Ca2Ag2In (space group P4/mbm), neutral Ag vacancy, Ag-rich
functional: ML-r2SCAN
formation energy: 0.64 eV

triclinic Cu5Ga3Al2Se9S (space group No. 2), neutral Al vacancy, aluminum-rich environment
functional: ML-r2SCAN
formation energy: 3.32 eV

monoclinic NaLiCr2Ge2O8 (space group No. 8), neutral O vacancy, oxygen-rich environment
functional: ML-r2SCAN+U
formation energy: 4.28 eV

orthorhombic Zn3WO6 (space group No. 33), neutral O vacancy, oxygen-rich environment
functional: ML-r2SCAN
formation energy: 4.50 eV

hexagonal Ca2InN (space group No. 194), neutral N vacancy, nitrogen-rich environment
functional: ML-r2SCAN
formation energy: 1.97 eV

cubic Nb3Ni (space group No. 223), neutral Nb vacancy, niobium-rich environment
functional: ML-r2SCAN
formation energy: 2.57 eV

cubic TaIr3 (space group No. 221), neutral Ir vacancy, iridium-rich environment
functional: ML-r2SCAN
formation energy: 3.32 eV

monoclinic Nd5Pt2O12 (space group No. 12), neutral O vacancy, oxygen-rich environment
functional: ML-r2SCAN
formation energy: 1.67 eV

tetragonal Ba8RhPd5 (space group No. 82), neutral Rh vacancy, rhodium-rich environment
functional: ML-r2SCAN
formation energy: 0.14 eV

orthorhombic BaCaMnS3 (space group No. 62), neutral Ca vacancy, calcium-rich environment
functional: ML-r2SCAN
formation energy: 6.15 eV

cubic GdPtIn (space group No. 216), neutral In vacancy, indium-rich environment
functional: ML-r2SCAN
formation energy: 2.15 eV

Be3PoTe2 (space group Imm2), neutral Be vacancy, Be-rich
functional: ML-r2SCAN
formation energy: 1.60 eV

triclinic Ni3Pt2 (space group No. 2), neutral Ni vacancy, nickel-rich environment
functional: ML-r2SCAN
formation energy: 1.18 eV

rhombohedral GaV2MoO6 (space group No. 146), neutral O vacancy, oxygen-rich environment
functional: ML-r2SCAN
formation energy: 5.17 eV

tetragonal TiPdTe4 (space group No. 124), neutral Ti vacancy, titanium-rich environment
functional: ML-r2SCAN+rVV10
formation energy: 3.30 eV

Y5IrSe4 (space group I4/mmm), neutral Se vacancy, Se-rich
functional: ML-r2SCAN
formation energy: 4.40 eV